Task: estimate the ML-DFT (r2SCAN) result for Ta2Ge2Pt3S10 (010) (Pc).
Answer: ionisation energy 5.55 eV

Q: What does ML-DFT (r2SCAN) give for RbLiBiF6 (2-1-11) (P-31c)?
A: The ionisation energy is 6.71 eV.

Task: estimate the ML-r²SCAN+rVV10 result for Ca4NdAsS4 (150) (Immm) (remark: 4f levels left out).
Answer: ionisation energy 3.86 eV

Q: What does ML-DFT (r2SCAN) give for GaSiP (01-12) (R3m)?
A: The ionisation energy is 5.27 eV.

Q: What does ML-DFT (r2SCAN) give for the (11-1) surface of Ag2PtS3 (Cc)?
A: The ionisation energy is 5.48 eV.

Q: What does ML-r²SCAN+U give for Ti7V8BO28 (001) (P1)?
A: The ionisation energy is 4.86 eV.

Task: estimate the ML-DFT (r2SCAN) result for the (010) surface of Y4InN5 (C2/m).
Answer: ionisation energy 3.32 eV

Task: estimate the ML-r²SCAN+rVV10 result for InAlSbAs (11-20) (P3m1).
Answer: ionisation energy 5.02 eV

Q: What does ML-DFT (r2SCAN) give for Pb4Ti2NbAsO13 (010) (Pmn21)?
A: The ionisation energy is 6.30 eV.

Q: What does ML-DFT (r2SCAN) give for Sr3AlWN5 (-111) (P1)?
A: The ionisation energy is 2.90 eV.

Q: What does ML-DFT (r2SCAN) give for MgZrNb2O8 (010) (C2/c)?
A: The ionisation energy is 7.75 eV.

Q: What does ML-DFT (r2SCAN) give for the (100) surface of CdSc2S4 (Pnma)?
A: The ionisation energy is 6.32 eV.

Q: What does ML-r²SCAN+rVV10 give for the (010) surface of Al2SbAs (P212121)?
A: The ionisation energy is 5.33 eV.

Q: What does ML-DFT (r2SCAN) give for MgMn2Be3Se6 (110) (Pmc21)?
A: The ionisation energy is 5.93 eV.

Q: What does ML-r²SCAN+rVV10 give for PdZrS2 (121) (P42/m)?
A: The ionisation energy is 5.38 eV.

Task: estimate the ML-DFT (r2SCAN) result for Tl2BSbO4 (010) (C2/c).
Answer: ionisation energy 4.82 eV

Task: estimate the ML-DFT (r2SCAN) result for the (211) facet of LN (LiNbO3) (Pm-3m).
Answer: ionisation energy 7.04 eV

Task: estimate the ML-DFT (PBEsol) result for YSc4Zn3N7 (0001) (P63/mmc).
Answer: ionisation energy 4.05 eV

Task: estimate the ML-DFT (r2SCAN) result for SrMg3Ti6O16 (100) (P21/c).
Answer: ionisation energy 6.25 eV

Q: What does ML-DFT (r2SCAN) give for the (110) facet of lithium dimolybdate (Li2Mo2O7) (C2/m)?
A: The ionisation energy is 8.23 eV.

Q: What does ML-DFT (r2SCAN) give for the (101) surface of NaZn2GaO4 (I-42m)?
A: The ionisation energy is 5.33 eV.

Task: estimate the ML-r²SCAN+rVV10 result for the (110) surface of LiWGe26P26 (F-43m).
Answer: ionisation energy 5.03 eV

Task: estimate the ML-DFT (r2SCAN) result for La2Ga4O9 (111) (Pbam).
Answer: ionisation energy 5.78 eV

Task: estimate the ML-r²SCAN+rVV10 result for the (100) surface of CaP2H4O8 (Imm2).
Answer: ionisation energy 7.84 eV